Estimates, from a fitted model

For each compound: ML-estimated coefficient of thermal conductivity [W m⁻¹ K⁻¹]; ML-estimated bulk modulus [GPa]; ML-estimated average volume per atom [Å³]; ML-estimated microhardness [HV]
As1 F9 Mo1 O1 = 1.10 12.0 14.95 170
Cd1 Fe2 Se4 = 2.83 35.7 23.4 160
Ga2 O5 = 5.8 109 11.26 800
Pb3 Pd3 Rh1 Te3 = 6.1 69 22.9 250
P43212 Cu1.91Ag0.05S = 0.83 84 15.38 120
NbCoS2 = 4.47 104 15.61 542
LaRu4Pt12 = 15.6 239 15.89 340
Nb2 Pd1 S6 = 13.0 51 18.96 300